Rough figures, taken from calculations and perturbed at random

Calculations on the 1NN complex of an empty O lattice site with an extra H atom between lattice sites in bixbyite Y2O3 with approximate HSE06 yield a binding energy associated with v_O(+2) + H_i(+1) → v_O–H_i(+3) of -0.3 eV. With approximate HSE06, we obtain for Ca at a site normally held by Hf and a single Cu interstitial on neighbouring sites in monoclinic HfO2 a 0/-1 charge-state transition energy above the VBM of 3.28 eV. Calculations on interstitial H next to interstitial H in monoclinic ZrO2 with approximate HSE06 yield a binding energy of the neutral pair of 3.03 eV. With approximate HSE06, we obtain for the N_O substitutional defect with the As-on-Ge substitution as its nearest neighbour in rutile GeO2 in P42/mnm (remark: As_Ge–N_O(+6) may not be converged; the host may rearrange around As_Ge–N_O(+6); N_O(+5) can rearrange into a lower defect; N_O(+5) may not be converged; the host may rearrange around N_O(+5)) a binding energy for E_F pinned at the valence band's top of -0.65 eV. Calculations on substitutional F on the O site and the N-on-O substitution side by side in bixbyite In2O3 with approximate HSE06 (remark: F_O–N_O(+5) may not be converged) yield a binding energy of the complex formed via F_O(+1) + N_O(+4) → F_O–N_O(+5) of -1.27 eV. Calculations on a complex of substitutional aluminum on the carbon sublattice and a carbon atom at an interstitial site in diamond with approximate HSE06 yield a reaction energy gain for Al_C(-1) + C_i(0) → Al_C–C_i(-1) of 1.46 eV. Calculations on O substituting for N paired with interstitial H in β-Si3N4 with approximate HSE06 (remark: the host may rearrange around O_N–H_i(0)) yield a (0/-2) level measured from the valence band maximum of 5.35 eV. With approximate HSE06, we obtain for Si in place of one Ga atom next to a Si_Ga substitution in zinc-blende GaAs (remark: at or just beyond a band edge in HSE06) a transition level for +2/+1 relative to the VBM of 1.3 eV. Calculations on the 1NN complex of substitutional Zr on the Al site with substitutional Si on the Al site in α-Al2O3 with approximate HSE06 (remark: some electrons of Si_Al–Zr_Al(-3) may be the host's own) yield a -2/-3 level, VBM-referenced of 7.51 eV. Calculations on Cd(Be) diffusing via V(Be) carrying total charge -2 in BeO in P63mc (wurtzite) with approximate r2SCAN yield a kinetic barrier to long-range diffusion (within the (0 0 1) plane) of 2.2 eV. Calculations on B at a site normally held by N in the first coordination shell of the Mg-on-B substitution in h-BN in P63/mmc with approximate HSE06 (remark: B_N–Mg_B(+3) may not be converged) yield a +3/+2 level relative to the VBM of 1.49 eV. With approximate HSE06, we obtain for P on N's site next to P on N's site in wurtzite GaN in P63mc a transition level above valence band (+2/0) of 0.55 eV. With approximate HSE06 hybrid DFT, we obtain for vanadium (V, which isn't a vacancy) on Si's site next to a vacancy of C in 4H-SiC in P63mc a transition level above valence band (-1/-2) of 2.28 eV. With approximate r2SCAN, we obtain for vacancy-assisted Ga on Zn sites (with V_Zn) with charge -1 in ZnS in F-43m (zinc-blende) a migration energy (in all three dimensions) of 1.49 eV. With approximate HSE06, we obtain for substitutional nitrogen on the germanium sublattice beside substitutional carbon on the germanium sublattice in alpha-Ge a defect-pair binding energy for C_Ge(0) + N_Ge(-1) → C_Ge–N_Ge(-1) of 0.27 eV. With approximate HSE06, we obtain for mobile interstitial Ta [+1] in Si (diamond-cubic, unpaired electrons: 2) a rate-limiting migration barrier (in all three dimensions) of 2.33 eV. Calculations on S(O) diffusing via V(O) in the 0 charge state in Ga2O3 in C2/m (β-phase) with approximate HSE06 yield a migration barrier (along [0 1 0]) of 3.28 eV.